# Learned estimates of DFT results for real and hypothetical materials (not first-principles results)

Calculations on a neutral O vacancy in BaCdP2O7 (P-1) (O-rich) with ML-r2SCAN meta-GGA yield a ΔEf of 4.38 eV.

With ML-r2SCAN meta-GGA, we obtain for a neutral Pt monovacancy (V_Pt) in half-Heusler TbPtSb (Pt-rich) a ΔEf of 1.79 eV.

Calculations on a neutral Mn monovacancy (V_Mn) in cubic Mn8Se7O (F-43m, No. 216) (Mn-rich) with ML-r2SCAN meta-GGA yield a ΔEf of 2.49 eV.

With ML-r2SCAN meta-GGA, we obtain for a neutral O monovacancy (V_O) in monoclinic KH2PO3S (Cm, No. 8) (O-rich) a ΔEf of 3.61 eV.

With ML-r2SCAN meta-GGA, we obtain for a neutral Tl monovacancy (V_Tl) in tetragonal KTlHgSiS4 (I-4, No. 82) (Tl-rich) a ΔEf of 1.84 eV.

Calculations on a neutral Mg monovacancy (V_Mg) in trigonal MgPdBi2 (P-3m1, No. 164) (Mg-rich) with ML-r²SCAN+rVV10 yield a ΔEf of 1.25 eV.

Calculations on a neutral Zn monovacancy (V_Zn) in cubic Zn4As6N12O (I-43m, No. 217) (Zn-rich) with ML-r2SCAN meta-GGA yield a ΔEf of 5.16 eV.

Calculations on a neutral O monovacancy (V_O) in cubic K3Sr5Ge4Ta4O24 (P-43m, No. 215) (O-rich) with ML-r2SCAN meta-GGA yield a ΔEf of 4.46 eV.

With ML-r2SCAN meta-GGA, we obtain for a neutral Ge monovacancy (V_Ge) in tetragonal Pd5Ge2 (P4/mmm, No. 123) (Ge-rich) a ΔEf of 1.99 eV.

Calculations on a neutral Al monovacancy (V_Al) in cubic NiTi2Al20 (Fd-3m, No. 227) (Al-rich) with ML-r2SCAN meta-GGA yield a ΔEf of 0.40 eV.

With ML-r2SCAN meta-GGA, we obtain for a neutral N monovacancy (V_N) in rhombohedral CmHf6N9 (R-3, No. 148) (N-rich) a ΔEf of 4.37 eV.

Calculations on a neutral Hg vacancy in Na2HgGeS4 (I-42m) (Hg-rich) with ML-r2SCAN meta-GGA yield a ΔEf of 2.33 eV.